gold(001) coating on wurtzite-type aluminum nitride (10−10); ML-r²SCAN+rVV10 with HSE06 band edges; n-type Schottky barrier height 3.43 eV
rhenium(0001) coating on Ti-terminated tetragonal perovskite-type lead titanate (100); ML-r²SCAN+rVV10 with HSE06 band edges; n-type Schottky barrier height 0.62 eV
palladium(111) coating on titanium dioxide (100) (rutile type); ML-r²SCAN+rVV10 with HSE06 band edges; n-type Schottky barrier height 0.48 eV
tin(100) coating on rhombohedral oxyfluoride-type yttrium oxyfluoride (0001); ML-r²SCAN+rVV10 with HSE06 band edges; n-type Schottky barrier height 3.10 eV
indium(101) coating on scheelite-type calcium molybdate (001); ML-r²SCAN+rVV10 with HSE06 band edges; n-type Schottky barrier height 0.46 eV
titanium(0001) coating on silica(0001) (quartz type); ML-r²SCAN+rVV10 with HSE06 band edges; n-type Schottky barrier height 2.12 eV
nickel(111) coating on fluorite-type strontium fluoride (111); ML-r²SCAN+rVV10 with HSE06 band edges; n-type Schottky barrier height 3.50 eV
cadmium(0001) coating on rock salt-type potassium chloride (110); ML-r²SCAN+rVV10 with HSE06 band edges; n-type Schottky barrier height 2.63 eV
titanium aluminide (101) coating on fluorite-type calcium fluoride (111); ML-r²SCAN+rVV10 with HSE06 band edges; n-type Schottky barrier height 2.81 eV
Tl(0001) on YAlO3(100) (orthorhombic perovskite structure); ML-r²SCAN+rVV10 with HSE06 band edges; n-type Schottky barrier height 2.99 eV
palladium(111) coating on orthorhombic perovskite-type lanthanum indate (010); ML-r²SCAN+rVV10 with HSE06 band edges; n-type Schottky barrier height 2.51 eV
Co(0001) on LiCl(110) (rock salt structure); ML-r²SCAN+rVV10 with HSE06 band edges; n-type Schottky barrier height 3.67 eV
Pb(001) on CaMoO4(112) (scheelite structure); ML-r²SCAN+rVV10 with HSE06 band edges; n-type Schottky barrier height 0.57 eV
tungsten(110) coating on B-type pentoxide-type tantalum pentoxide (110); ML-r²SCAN+rVV10 with HSE06 band edges; n-type Schottky barrier height 1.05 eV
nickel monoaluminide (110) coating on Zr-terminated orthorhombic perovskite-type calcium zirconate (010); ML-r²SCAN+rVV10 with HSE06 band edges; n-type Schottky barrier height 2.13 eV
silver(111) coating on lithium niobate-type lithium niobate (11−20); ML-r²SCAN+rVV10 with HSE06 band edges; n-type Schottky barrier height 0.77 eV
CoAl(110) on AlF3(10−10) (rhombohedral trifluoride structure); ML-r²SCAN+rVV10 with HSE06 band edges; n-type Schottky barrier height 2.80 eV
Na(110) on WO3(001) (monoclinic tungsten trioxide structure); ML-r²SCAN+rVV10 with HSE06 band edges; n-type Schottky barrier height 0.02 eV
tungsten(110) coating on A-type sesquioxide-type lanthanum oxide (0001); ML-r²SCAN+rVV10 with HSE06 band edges; n-type Schottky barrier height 1.45 eV
AgMg(110) on ZnO(10−10) (wurtzite structure); ML-r²SCAN+rVV10 with HSE06 band edges; n-type Schottky barrier height -0.09 eV
CuZn(110) coating on silicon nitride (10−10) (β-silicon nitride type); ML-r²SCAN+rVV10 with HSE06 band edges; n-type Schottky barrier height 3.57 eV
gallium(010) coating on spinel-type magnesium gallate (001); ML-r²SCAN+rVV10 with HSE06 band edges; n-type Schottky barrier height 1.66 eV
cadmium(0001) coating on lithium niobate-type lithium tantalate (10−10); ML-r²SCAN+rVV10 with HSE06 band edges; n-type Schottky barrier height 0.94 eV
lead(111) coating on Sr-terminated orthorhombic perovskite-type strontium hafnate (010); ML-r²SCAN+rVV10 with HSE06 band edges; n-type Schottky barrier height 2.75 eV
tungsten(110) coating on delafossite-type copper aluminum oxide (01−12); ML-r²SCAN+rVV10 with HSE06 band edges; n-type Schottky barrier height 1.86 eV
Bi(0001) on K-ended KMgF3(001) (cubic perovskite structure); ML-r²SCAN+rVV10 with HSE06 band edges; n-type Schottky barrier height 5.53 eV
Pt3Sn(111) on YF3(010) (β-YF3 structure); ML-r²SCAN+rVV10 with HSE06 band edges; n-type Schottky barrier height 4.38 eV
Ag(111) on PbWO4(001) (scheelite structure); ML-r²SCAN+rVV10 with HSE06 band edges; n-type Schottky barrier height 1.20 eV
nickel(111) coating on antifluorite-type sodium oxide (111); ML-r²SCAN+rVV10 with HSE06 band edges; n-type Schottky barrier height 2.52 eV
scandium trialuminide (111) coating on silica(101) (α-cristobalite type); ML-r²SCAN+rVV10 with HSE06 band edges; n-type Schottky barrier height 3.36 eV
NiAl(110) on SnO2(100) (rutile structure); ML-r²SCAN+rVV10 with HSE06 band edges; n-type Schottky barrier height -0.47 eV
gallium(010) coating on fluorite-type barium fluoride (110); ML-r²SCAN+rVV10 with HSE06 band edges; n-type Schottky barrier height 3.64 eV